Rough figures, taken from calculations and perturbed at random.

Here the metastable (2-/3-) triple acceptor level below the conduction band for a substitutional La impurity at the Al site neighboring a vacant Al site in α-aluminum(III) oxide (R-3c) (remark: La_Al–v_Al(-3) may not be converged; La_Al–v_Al can rearrange into a lower defect) is given by approximate HSE as 6.0 eV.
For reference, the approximate HSE06 + SOC conduction band lineup (In0.4375Ga0.5625P measured from AlP) for the interface of AlP with Ga0.5625In0.4375P grown on GaAs(001) is 0.44 eV.
For the 2D heterostructure CH/CaFI, the conduction band lineup (CH measured from CaFI) at the approximate r2SCAN+rVV10 with HSE06 band edges level of theory is 0.26 eV.
System: the Ru (10-11) GB with N interstitials at sites 2 and 3; functional: approximate LDA (VASP, on a learned potential's structure, mesh ang: 32); E_seg per defect: -1.5 eV.
Turning to N on O's site next to a vacancy of O in Si2N2O (Cmc21), the approximate HSE association energy for neutral defects (isolated defects minus complex) amounts to -0.10 eV.
With exchange and correlation described by approximate r²SCAN, the association energy for F(O)^1+ + Ti(Hf)^1- ⇌ (F(O)–Ti(Hf))^0 (isolated defects minus complex) for a substitutional F impurity at the O site neighboring a substitutional Ti impurity at the Hf site in polar orthorhombic hafnium(IV) oxide (Pca21) is about 0.56 eV.
Entry for migration of the F interstitial in zinc-blende gallium(III) antimonide (F-43m, singly negative): approximate r²SCAN barrier to long-range migration in three dimensions = about 0.55 eV.
In this work, the (1+/0) donor level above the valence band for a substitutional Sc impurity at the Hf site neighboring a substitutional Ti impurity at the Hf site in hafnium zirconate (HfZrO4) (Pc, ordered alloy) (remark: the host may rearrange around Sc_Hf–Ti_Hf(+1)) at the approximate HSE level is about 0.29 eV.
